At the ML-r²SCAN+rVV10 level, a neutral vacancy on the chlorine sublattice in triclinic C10H9Cl2N3Zn in P-1, No. 2 (Cl-rich) shows a formation energy of 3.17 eV.
According to ML-r²SCAN, a neutral vacancy on the sulfur sublattice in tetragonal NiCuS2 in P42/mmc, No. 131 (S-rich) has a formation energy of 2.28 eV.
At the ML-r²SCAN+rVV10 level, a neutral vacancy on the nitrogen sublattice in cubic AlPr3N in Pm-3m, No. 221 (N-rich) shows a formation energy of 4.07 eV.
According to ML-r²SCAN, a neutral N vacancy in ReN2H in P3m1 (N-rich) has a formation energy of 1.91 eV.
According to ML-r²SCAN, a neutral Sb vacancy in CoSbS in P213 (Sb-rich) has a formation energy of 3.05 eV.
At the ML-r²SCAN level, a neutral Mn vacancy in MnCo3Ga4 in P4/mmm (Mn-rich) shows a formation energy of 0.43 eV.
According to ML-r²SCAN+rVV10, a neutral vacancy on the copper sublattice in tetragonal CuYS2 in I-42d, No. 122 (Cu-rich) has a formation energy of 0.31 eV.
At the ML-r²SCAN level, a neutral vacancy on the technetium sublattice in trigonal TcLaNa in P-3m1, No. 164 (Tc-rich) shows a formation energy of 1.09 eV.
At the ML-r²SCAN level, a neutral vacancy on the gallium sublattice in monoclinic Ga6Zn5 in C2/m, No. 12 (Ga-rich) shows a formation energy of 0.18 eV.
At the ML-r²SCAN+rVV10 level, a neutral vacancy on the tellurium sublattice in cubic AcTlTe2 in Fd-3m, No. 227 (Te-rich) shows a formation energy of 3.98 eV.
According to ML-r²SCAN+U, a neutral vacancy on the oxygen sublattice in triclinic VFePbO5 in P-1, No. 2 (O-rich) has a formation energy of 3.61 eV.
According to ML-r²SCAN, a neutral O vacancy in Rb3ScV2O8 in P-3m1 (O-rich) has a formation energy of 5.34 eV.
According to ML-r²SCAN, a neutral vacancy on the oxygen sublattice in rhombohedral W2Ba3O9 in R-3c, No. 167 (O-rich) has a formation energy of 5.15 eV.
According to ML-r²SCAN, a neutral Ga vacancy in Nb3GaAs3 in Cmcm (Ga-rich) has a formation energy of 1.19 eV.
According to ML-r²SCAN, a neutral vacancy on the nitrogen sublattice in rhombohedral ZrHf12N7 in R-3, No. 148 (N-rich) has a formation energy of 3.61 eV.
At the ML-r²SCAN level, a neutral vacancy on the lanthanum sublattice in orthorhombic GaAgLa in Pnma, No. 62 (La-rich) shows a formation energy of 2.93 eV.